Machine-learning estimates for possibly hypothetical materials (not simulated directly).

1. GeMo3Au3 (P63/m), (10-10) surface: ML-r2SCAN adsorption energy of H by r2SCAN -0.40 eV
2. InLaPdRh (P-3m1), (01-12) slab: ML-r2SCAN surface energy 1.04 J/m²
3. amorphous (SiO₂)₀.₆₇₅(B₂O₃)₀.₂₀₅(Nb₂O₅)₀.₁₁₉: ML-r2SCAN+rVV10 (remark: a learned potential made the glass) formation energy -2.81 eV/atom
4. Ca₃SiO (110) (Pnma) on top of SrGd₂O₄ (001) (Pnma): ML-r2SCAN+rVV10 with HSE06 band edges (remark: 4f levels left out) valence offset (film less substrate) 4.38 eV
5. InSb (110) (F-43m) on top of Si (100) (Fd-3m), fit 3: ML-r2SCAN+rVV10 with HSE06 band edges valence offset (film less substrate) 0.22 eV
6. Sr2GdBiO6 (P21/c), (011) surface: ML-r2SCAN ionization energy 4.36 eV
7. interface between Zr (0001) and molybdenum disilicide-type MoSi₂ (101): ML-r2SCAN+rVV10 (remark: this method failed a lab check) work of separation 4.26 J/m²
8. PtRhSi (Pnma): ML-r2SCAN plasma frequency 3.82 eV
9. Ag₂AsS₂SbSe₂ (P1): ML-HSE06 estimated band gap 1.44 eV
10. N₄SbZr₃ (Cmmm), (100) slab: ML-r2SCAN adsorption energy of F by r2SCAN -1.40 eV
11. 3C-SiC (001)/ZrC interface: ML-r2SCAN interface energy 2.44 J/m²
12. AgAsNa₂ (Cmcm), (130) slab: ML-r2SCAN+rVV10 ionization energy 3.46 eV